Machine-learning estimates, not calculations

compound & space group & case & method & remark & result \\
\hline
α-quartz SiO2 & - & Be on Si's site next to Ge on Si's site & surrogate HSE06 & shallow levels aren't counted & transition level above valence band (0/-1) 2.15 eV \\
2H-WSe2 & P63/mmc & complex of an Al_W substitution and a Cu interstitial & estimated HSE06 & shallow levels aren't counted & transition level above valence band (0/-1) 0.16 eV \\
Hf0.5Zr0.5O2 in hafnia's polar orthorhombic form, with Hf and Zr in alternate (001) planes & - & nearest-neighbour configuration of W occupying one Zr site and Lu on the Zr sublattice & estimated HSE06 & shallow levels aren't counted & transition level above valence band (-2/-4) 5.16 eV \\
zinc-blende GaAs & - & substitutional tungsten on the gallium sublattice beside fluorine on the arsenic site & surrogate HSE06 & shallow levels aren't counted & transition level above valence band (0/-1) 1.15 eV \\
alpha-Al2O3 & R-3c & C-on-O substitution next to the Ni_Al substitutional defect & surrogate HSE06 & shallow levels aren't counted & location of ε(+2/+1) above the valence band edge 2.63 eV \\
h-BN & P63/mmc & complex of a Sr atom occupying a B site and a Sr atom occupying a B site & ML-predicted HSE06 & shallow levels aren't counted & location of ε(+2/+1) above the valence band edge 0.95 eV \\
cubic diamond (C) & - & N on the C site paired with a Na_i interstitial & surrogate HSE06 & shallow levels aren't counted & transition level for +2/+1 relative to the VBM 1.48 eV \\
β-Ga2O3 & C2/m & interstitial Cu and a single Li interstitial side by side & estimated HSE06 & shallow levels aren't counted & ε(+2/0) above the valence band maximum 3.66 eV \\